Output of a DFT surrogate for possibly hypothetical materials.

| Crystal | Theory | Remark | Predicted optical band gap (Tauc) [eV] |
|---|---|---|---|
| glassy Si<sub>27.4</sub>P<sub>2.7</sub>B<sub>2.3</sub>La<sub>1</sub>O<sub>66.6</sub> | ML-r2SCAN with HSE06's shift | a learned potential made the glass; this method failed a lab check | 7.2 |
| glassy Al<sub>19.9</sub>Lu<sub>6.6</sub>Ta<sub>5.2</sub>Zr<sub>5.2</sub>O<sub>63.1</sub> | ML-r2SCAN with HSE06's shift | a learned potential made the glass; this method failed a lab check | 5.2 |
| glassy GeAsSe (atomic ratio Ge:As:Se = 9:37:54) | ML-r2SCAN with HSE06's shift | a learned potential made the glass; this method failed a lab check | 1.5 |
| glassy InPTe (atomic ratio In:P:Te = 57:3:40) | ML-r2SCAN with HSE06's shift | a learned potential made the glass; this method failed a lab check | 0.4 |
| glassy W<sub>18.7</sub>Ti<sub>8.4</sub>O<sub>72.9</sub> | ML-r2SCAN with HSE06's shift | a learned potential made the glass; this method failed a lab check | 4.0 |
| glassy InPbAsS (atomic ratio In:Pb:As:S = 13:11:10:66) | ML-r2SCAN with HSE06's shift | a learned potential made the glass; this method failed a lab check | 1.8 |
| glassy Si<sub>18.1</sub>La<sub>16.6</sub>Zr<sub>1.4</sub>O<sub>63.9</sub> | ML-r2SCAN with HSE06's shift | a learned potential made the glass; this method failed a lab check | 6.1 |
| amorphous Si68Al19Zr13 oxynitride with 74% N | ML-r2SCAN with HSE06's shift | a learned potential made the glass; this method failed a lab check | 3.6 |
| amorphous Zn84Al16 oxynitride with 25% N | ML-r2SCAN with HSE06's shift | a learned potential made the glass; this method failed a lab check | 2.3 |
| glassy Si<sub>27.5</sub>Ba<sub>12.9</sub>B<sub>4</sub>O<sub>18.9</sub>N<sub>36.7</sub> | ML-r2SCAN with HSE06's shift | a learned potential made the glass; this method failed a lab check | 4.1 |
| glassy Hf<sub>29.7</sub>Si<sub>3.7</sub>O<sub>66.7</sub> | ML-r2SCAN with HSE06's shift | a learned potential made the glass; this method failed a lab check | 5.6 |
| glassy Al<sub>23.6</sub>Hf<sub>12.6</sub>Y<sub>3.1</sub>O<sub>51.6</sub>N<sub>9.1</sub> | ML-r2SCAN with HSE06's shift | a learned potential made the glass; this method failed a lab check | 4.6 |
| amorphous Zr48La32N20 oxide | ML-r2SCAN with HSE06's shift | a learned potential made the glass; this method failed a lab check | 4.2 |
| glassy La<sub>25.6</sub>Bi<sub>14.4</sub>O<sub>60</sub> | ML-r2SCAN with HSE06's shift | a learned potential made the glass; this method failed a lab check | 3.4 |
| glassy ZnSiTe (atomic ratio Zn:Si:Te = 14:23:63) | ML-r2SCAN with HSE06's shift | a learned potential made the glass; this method failed a lab check | 1.2 |
| glassy Si<sub>35.9</sub>Ba<sub>4.4</sub>O<sub>26.9</sub>N<sub>32.8</sub> | ML-r2SCAN with HSE06's shift | a learned potential made the glass; this method failed a lab check | 4.8 |
| glassy Sr<sub>22.1</sub>B<sub>15.7</sub>P<sub>4.7</sub>O<sub>57.4</sub> | ML-r2SCAN with HSE06's shift | a learned potential made the glass; this method failed a lab check | 6.0 |
| amorphous Si94Mg6 oxynitride with 45% N | ML-r2SCAN with HSE06's shift | a learned potential made the glass; this method failed a lab check | 5.2 |
| glassy Zr<sub>20.6</sub>Al<sub>9.4</sub>Hf<sub>4.9</sub>O<sub>65.1</sub> | ML-r2SCAN with HSE06's shift | a learned potential made the glass; this method failed a lab check | 5.3 |
| amorphous Al72Bi20W8 oxide | ML-r2SCAN with HSE06's shift | a learned potential made the glass; this method failed a lab check | 4.1 |
| glassy Hf<sub>23.3</sub>La<sub>9.2</sub>B<sub>2.8</sub>O<sub>64.7</sub> | ML-r2SCAN with HSE06's shift | a learned potential made the glass; this method failed a lab check | 5.6 |
| glassy Zr<sub>16.5</sub>Ta<sub>10.8</sub>Zn<sub>6.4</sub>O<sub>66.3</sub> | ML-r2SCAN with HSE06's shift | a learned potential made the glass; this method failed a lab check | 4.9 |
| glassy AsSbTe (atomic ratio As:Sb:Te = 25:42:33) | ML-r2SCAN with HSE06's shift | a learned potential made the glass; this method failed a lab check | 0.4 |
| amorphous Ba34Sr34Y32 oxynitride with 25% N | ML-r2SCAN with HSE06's shift | a learned potential made the glass; this method failed a lab check | 2.7 |